Machine-learning estimates, not calculations

According to estimated r2SCAN+rVV10, the Zr3O(0001)/ZrIr3(100) interface has a W_sep of 6.44 J/m^2.